| compound | symmetry | method | remark | result |
|---|---|---|---|---|
| FeIn2O5 | Cmcm | ML-HSE | - | estimated band gap 1.58 eV |
| PbRh8 | I4/mmm | ML-r²SCAN | - | formation energy 0.06 eV per atom |
| Bi6Nb3Ti5Hf10Sb12 | Imm2 | ML-r²SCAN | - | formation energy -0.50 eV per atom |
| ScAs3S6 | C2/m | ML-r²SCAN and r²SCAN+rVV10 | - | static dielectric constant 41.8 |
| FeCoY6 | Pmc21 | ML-r²SCAN | - | estimated band gap 0.00 eV |
| a-TiO2-SiO2 (molar ratio 61:39) | - | ML-r²SCAN | a learned potential made the glass | formation energy -2.93 eV/atom |
| B6O8Te | P4/ncc | ML-r²SCAN | - | electronic permittivity by r2SCAN 3.22 |
| largely disordered CoZn in contact with amorphous alumina | - | ML-r²SCAN | a learned potential made the glass; this method failed a lab check | effective work function 4.10 eV |
| Ti2PbO6 | P-31m | ML-HSE | - | electronic permittivity 5.90 |
| AgCe3GeS7 | P63 | ML-r²SCAN | - | mean electron effective mass 16.4 electron masses |
| Ti2Hf4Ba3O12 | P4/nmm | ML-r²SCAN+U | - | estimated band gap 0.05 eV |
| Ta2Se/1L platinum disulfide junction | - | ML-r²SCAN+rVV10 with HSE06 band edges | this method failed a lab check | electron barrier 0.45 eV |